Learned estimates of DFT results for possibly hypothetical materials (not simulated directly):

We ran ML-HSE06 on KHg2GaH8 (space group P2/m) and found that its estimated lowest direct energy gap with spin–orbit effects is 3.63 eV.
We ran ML-r2SCAN on triclinic Ag2CrPd5 (space group P1) and found that its T_lum (film thickness 10 nm) is 23.6 %.
When orthorhombic AuHfRuSn (space group Pmmm) is calculated with ML-r2SCAN, the σ_abs/V for a small spherical nanoparticle in water at λ = 700–1350 nm is 5.65 μm²/μm³.
When rhombohedral O6Sc2Sr3 (space group R-3c) (300 K) is calculated with ML-r2SCAN, the median τph (heat carriers) is 3.90 ps.
When MgAl2SiAs4 (space group P212121) is calculated with ML-r2SCAN, the largest longitudinal piezoelectric stress constant is 0.06 C/m2.
We ran ML-r2SCAN+rVV10 on rhombohedral DyKSe2 (space group R-3m) and found that its CB1–CB2 separation is 2.35 eV.
When cubic As12CeCo4 (space group Im-3) is calculated with ML-r2SCAN, the lattice vibrational free energy at 50 K is 34.1 meV/atom.
We ran ML-r2SCAN on monoclinic Dy2FeSi2 (space group C2/m) and found that its atomic volume is 19.2 Å³ per atom.
We ran ML-r2SCAN+rVV10 on orthorhombic O2P2Sr5 (space group Ima2) and found that its c-axis electron effective mass is 0.31 m_0.
When Mg2NbMoO6 (space group C2/m) is calculated with ML-r2SCAN+U and HSE06, the wavenumber of the highest-lying longitudinal polar phonon is 799 cm^-1.
When tetragonal Co2In3Ni (space group P4/mmm) is calculated with ML-r2SCAN, the minimum reflectance of the dip is 40.5 %.
When a neutral vacant barium site (Va_Ba) in hexagonal AuBaCu2Ga5Ni2 (space group P6/mmm) is calculated with ML-r2SCAN, the total magnetic moment difference (cell with one vacancy minus perfect cell) is -0.001 μB.
We ran ML-r2SCAN on orthorhombic As3Ga5O3 (space group Pmm2) (300 K) and found that its lattice thermal conductivity is 8.7 W/mK.
When orthorhombic Ba2MoNbO6 (space group Imm2) is calculated with ML-r2SCAN+U, the energy separation to the next conduction band of the same spin is 0.48 eV.
When SrPb3F8 (space group I4/mmm) is calculated with ML-r2SCAN shifted to the HSE06 gap, the ideal solar cell efficiency for a 0.5 μm thick absorber with direct absorption only is 0.0 %.
When orthorhombic BaCuPtTl5 (space group Imm2) is calculated with ML-r2SCAN, the resistivity–mean free path product along the worst axis is 27.1 ×10⁻¹⁶ Ω m².